Surrogate-model predictions

At the estimated r²SCAN+rVV10 level, LiPb(11-20)/GaSb(110) (remark: this method failed a lab check: work of separation) shows an ideal work of separation of 0.8 J/m².
According to estimated r²SCAN+rVV10, Pm-3n W(110) on Pnma Co2Si(100) has an ideal work of separation of 5.8 J/m².
According to estimated r²SCAN+rVV10, HfSiO₄(100) covered by Be(0001) (remark: this method failed a lab check: a work of adhesion's change between two substrates) has an ideal work of separation of 0.7 J/m².
At the estimated r²SCAN+rVV10 level, Ni₂Si(100)/Tm₂O₂S(0001) (remark: this method failed a lab check: work of separation) shows an ideal work of separation of 1.6 J/m².
At the estimated r²SCAN+rVV10 level, Cu(111)/AuSn₄(110) shows an ideal work of separation of 2.1 J/m².
According to estimated r²SCAN+rVV10, Sr₂Ge(100)/GdAlO₃(110) has an ideal work of separation of 1.4 J/m².
At the estimated r²SCAN+rVV10 level, Pt₃Te₄(0001)/ZrSi(001) shows an ideal work of separation of 1.4 J/m².
At the estimated r²SCAN+rVV10 level, Pd₂B(010)/ThP(100) shows an ideal work of separation of 2.1 J/m².
According to estimated r²SCAN+rVV10, Na₂O(111)/CdGeAs₂(101) has an ideal work of separation of 0.4 J/m².
According to estimated r²SCAN+rVV10, Rh(001) on MgTiO3(10−14) (ilmenite structure) (remark: this method failed a lab check: a work of adhesion's change between two substrates) has an ideal work of separation of 1.3 J/m².
At the estimated r²SCAN+rVV10 level, AlP(100)/CaZnF₄(001) shows an ideal work of separation of 1.8 J/m².
According to estimated r²SCAN+rVV10, Fm-3m Ca(111) on P-3m1 Ge2As2Te5(0001) (remark: this method failed a lab check: work of separation) has an ideal work of separation of 2.4 J/m².
At the estimated r²SCAN+rVV10 level, SrHfO₃(010)/BaO(100) shows an ideal work of separation of 2.7 J/m².
At the estimated r²SCAN+rVV10 level, ZnO(10-10)/RbLaO₂(10-14) shows an ideal work of separation of 0.9 J/m².
At the estimated r²SCAN+rVV10 level, TiAl₃(101)/TaB₂(0001) shows an ideal work of separation of 4.1 J/m².
According to estimated r²SCAN+rVV10, HfS₂(0001)/MgH₂(110) has an ideal work of separation of 0.2 J/m².